Within ML-HSE06, LaAlSe3 (lanthanum aluminum selenide) [Pnma] is found to have a predicted band gap E_g of 1.44 eV.
Within ML-r2SCAN and r2SCAN+rVV10, Cs6Bi2Te3Se3 [P-1] is found to have a static k value of 8.8.
Within ML-r2SCAN, dilute-limit Hf incorporation in Ga [Im-3m] is found to have a ΔH_sol (elemental solute reference) of -0.94 eV.
monoclinic ZrO2(11-1) with a tetragonal LaCuOSe(101) overlayer was studied in ML-r2SCAN+rVV10 with HSE06 band edges, where its valence band lineup (LaCuOSe measured from ZrO2) equals 3.09 eV.
Within an ML model of a dielectric-dependent hybrid + SOC, BaZrO3/KNbO3 on KTa0.25Sb0.75O3(001) (remark: this method failed a lab check) is found to have a valence band lineup (BaZrO3 measured from KNbO3) of -0.20 eV.
CsCaScF6 [Imma] was studied in ML-r2SCAN, where its valence-band hole effective mass equals 10.3 m_0.
Within ML-PBEsol, InFe3Te4 (indium iron telluride) [I422] is found to have an incompressibility of 41.8 GPa.
crystalline AlTa/amorphous Al2O3 was studied in ML-r2SCAN (remark: a learned potential made the glass; this method failed a lab check), where its EWF equals 3.83 eV.
Within ML-r2SCAN+rVV10, the (111) surface of TlMg3Zn3CaAs3Se12 [P1] is found to have a specific surface energy of 0.50 J m⁻².
Within ML-r2SCAN, the (10-14) surface of MgSiN2 [R-3m] is found to have an IP of 4.73 eV.
Within ML-r2SCAN with hybrid band edges, amorphous In2O3 on GaN (remark: a learned potential made the glass; this method failed a lab check) is found to have a CBO (In2O3 relative to GaN) of -1.71 eV.
a film of β-Mo2N(001) on Ti2B(001) (I4/mcm) was studied in ML-r2SCAN+rVV10 (remark: this method failed a lab check), where its interface separation energy equals 4.91 J m⁻².
Within ML-r2SCAN, the (210) surface of Zr2HfSi2 [P4/mbm] is found to have a specific surface energy of 2.20 J m⁻².
TlCeIn2Br6 (thallium cerium indium bromide) [R3] was studied in ML-HSE06, where its predicted band gap E_g equals 3.85 eV.
HfMgZr5In10Au5 [P-4m2] was studied in ML-r2SCAN, where its plasma frequency equals 3.29 eV.
an orthorhombic Cu2SnTe3(121)/orthorhombic GeS(100) Schottky contact, lattice match 2 was studied in ML-r2SCAN+rVV10 with HSE06 band edges (remark: this method failed a lab check), where its electron barrier height equals 0.94 eV.
the Cu-Au-Ga compound Cu4AuGa3 [Pmma] was studied in ML-r2SCAN, where its plasma frequency equals 6.74 eV.
Within ML-r2SCANh, Rb4Sr4BiV3O16 [P-1] is found to have a static k value of 10.1.
melt-quenched amorphous Y78Ta15Ni7 was studied in ML-r2SCAN (remark: a learned potential made the glass), where its energy of formation ΔE_f equals 0.16 eV per atom.
Within ML-r2SCAN+rVV10, glassy 55Ta2O5–45PbO (mol%) (remark: a learned potential made the glass) is found to have a density of 7.88 g/cc.
Within ML-r2SCAN, the (151) surface of BaPdSi2 (barium palladium silicide) [Cmcm] is found to have a work function of 3.19 eV.
glassy Ge28As24Se48 was studied in ML-r2SCAN+rVV10 (remark: a learned potential made the glass), where its energy of formation ΔE_f equals -0.10 eV per atom.
tetragonal BiOBr(001) with a rhombohedral NaTmS2(10-14) overlayer was studied in ML-r2SCAN+rVV10 with HSE06 band edges (remark: 4f levels left out), where its valence band lineup (NaTmS2 measured from BiOBr) equals 2.21 eV.
Cs2NbF6 (cesium niobium fluoride) [P-3m1] was studied in ML-r2SCAN and HSE06, where its static k value equals 7.0.
Within ML-r2SCAN+rVV10 with HSE06 band edges, rock-salt LiH(100) with a tetragonal CsAgO(110) overlayer is found to have a valence band lineup (CsAgO measured from LiH) of -0.59 eV.
amorphous Si49Ge29Ta12Fe10 oxide was studied in ML-r2SCAN+rVV10 (remark: a learned potential made the glass), where its elastic modulus (E) equals 60 GPa.
Within ML-PBEsol, the Hf-Rh-Zn compound Hf3Rh4Zn [R-3m] is found to have an intrinsic resistivity at 300 K of 51 μΩ·cm.
P63/mmc Hf(10-11) on Cmce BaB2Se6(001) was studied in ML-r2SCAN+rVV10 with HSE06 band edges (remark: this method failed a lab check), where its electron barrier height equals 1.08 eV.
the Ta(Mn) alloy at 500 K was studied in ML-r2SCAN, where its ΔG_seg at grain boundaries equals -0.71 eV.
Within ML-r2SCAN+rVV10, the (100) surface of O8H8Br2CoN2S2 [C2/c] is found to have a specific surface energy of 0.29 J m⁻².
the Zr-Fe-Rh compound ZrFeRh [Pnma] was studied in ML-r2SCAN, where its plasma frequency equals 2.73 eV.
ErS deposited on AlGaN2(000-1) was studied in ML-r2SCAN with HSE06 band edges (remark: this method failed a lab check; 4f levels left out), where its electron barrier height equals 1.35 eV.